formula, symmetry, system, method, lattice thermal conductivity (kL) [W/(m K)]
Al2Ca3As3P, P1, 300 K, ML-r2SCAN meta-GGA, 2.5